formula & space group & method & ħω_p (intraband, unscreened) [eV] \\
\hline
MnFe6Ga & P-6m2 & ML-r2SCAN & 3.4 \\